These calculated values have been blurred a little, so none is exact

compound; symmetry; system; theory; remark; result
polar orthorhombic HfO2; Pca21, No. 29; vacancy–F defect pair (V_O–F_O); approximate HSE06 hybrid DFT; -; (-/3-) CTL below the CBM 0.84 eV
alpha-quartz SiO2; P3221; Ga on Si's site next to Sn on Si's site; approximate HSE06 hybrid DFT; the host may rearrange around Ga_Si–Sn_Si(+1); association energy (positive means attraction) for Ga_Si⁺ + Sn_Si⁰ ⇌ (Ga_Si–Sn_Si)⁺ -0.01 eV